Surrogate-model predictions

Task: estimate the ML-estimated r²SCAN+rVV10 result for a film of BaAg5(10-10) [P6/mmm] on Cs2HgO2(001) [I4/mmm] (remark: this method failed a lab check: work of separation).
Answer: work of separation W_sep 0.52 J m-2

Q: What does ML-estimated r²SCAN+rVV10 give for the CaO(110)–Sb(0001) interface (remark: this method failed a lab check: a work of adhesion's change between two substrates)?
A: The work of separation W_sep is 0.65 J m-2.